Estimated by a model fitted to DFT

Al2O3, interstitial Fe atom in charge state 0, corundum; ML-predicted r2SCAN; rate-limiting migration barrier: 2.16 eV